Sr3Sc7Pd4 [C2/m, No. 12] was studied in ML-r2SCAN, where its predicted E_gap with SO coupling equals 0.00 eV. CoScF5 [Pbam, No. 55] was studied in ML-r2SCAN+U, where its density ρ equals 3.47 g/cm³.